Formula; Space group; Theory; Remark; Predicted band gap Eg [eV]
monoclinic CaPt2Al3; C2/m, #12; ML-r²SCAN; -; 0.00
orthorhombic Cs2NaAg7; Cmmm, #65; ML-r²SCAN; -; 0.00
orthorhombic NbRe; Cmmm, #65; ML-r²SCAN; -; 0.00
orthorhombic LaPtIn4; Cmcm, #63; ML-r²SCAN; -; 0.00
cubic La3Tl; Pm-3m, #221; ML-r2SCAN+rVV10; -; 0.00
Dy3Zr14Ge3N7; P1; ML-r²SCAN; 4f levels left out; 0.00
monoclinic Al8Cr3O15; P2/m, #10; ML-r2SCAN+U; -; 1.22
NaLaIn2Br6; R3; ML-r2SCAN+rVV10; -; 3.26